formula & symmetry & case & functional & remark & result \\
\hline
Cd(0001)/single-layer HfS₂ & - & - & ML-r2SCAN+rVV10 & - & W_ad (unrelaxed) 0.52 J/m^2 \\
NbS₂F₂ & P1̄ & - & ML-r2SCAN+rVV10 & without LO-TO splitting & top zone-centre optical mode 637 cm^-1 \\
Zn₃V₂O₈ & R3̄m & point defect Oᵢ, in the growth that favours it most & ML-r2SCAN with HSE06 band edges & further charges may be stable & energy of defect formation with the Fermi level at the gap centre 3.15 eV \\
AlAsO₃ & R3̄ & Al_As–As_Al double antisite, charge: 0 & ML-r2SCAN & - & formation energy of a close antisite pair 3.75 eV \\